Estimates for ideal, clean interfaces

estimated r²SCAN+rVV10 gives a WSi2(110)/Ti2InN(0001) stack a work of separation per unit area of 4.9 J m-2.
estimated r²SCAN+rVV10 gives a V3S(110)/NbB(010) stack a work of separation per unit area of 5 J m-2.
estimated r²SCAN+rVV10 gives a Mg(0001)/Li3P(10-10) stack (remark: this method failed a lab check: work of separation) a work of separation per unit area of 0.5 J m-2.
estimated r²SCAN+rVV10 gives Cmcm HfGe2(001) on Fm-3m Pd(110) a work of separation per unit area of 3.9 J m-2.
estimated r²SCAN+rVV10 predicts that the interface between Pd(001) and scheelite-structured BaWO4(001) (remark: this method failed a lab check: a work of adhesion's change between two substrates) has an interface separation energy of 0.8 J m-2.
estimated r²SCAN+rVV10 gives Im-3m Fe(110) on Pnma CaZrO3(100) (remark: this method failed a lab check: work of separation) a work of separation per unit area of 1.8 J m-2.
estimated r²SCAN+rVV10 predicts that Pm-3m PrMg(100) on Fd-3m TiW(111) [bcc (111)] has a work of separation per unit area of 3.2 J m-2.
estimated r²SCAN+rVV10 predicts that Pm-3m TiRu(111) on Pm-3m Ni3Si(111) has a work of separation per unit area of 4.3 J m-2.
estimated r²SCAN+rVV10 gives a body-centered cubic W(111)/Pd3Sn(111) stack a work of separation per unit area of 3.7 J m-2.
estimated r²SCAN+rVV10 gives a Ta(110)/LaPt2(110) stack a work of separation per unit area of 3.9 J m-2.
estimated r²SCAN+rVV10 predicts that P-6m2 WC(11-20) on Immm Li2PdO2(011) (remark: this method failed a lab check: work of separation) has a work of separation per unit area of 1.3 J m-2.
estimated r²SCAN+rVV10 predicts that the interface between Na(110) and rock salt-structured ZrC(110) (remark: this method has passed no lab check, and failed one on pairs that react) has an interface separation energy of 1.4 J m-2.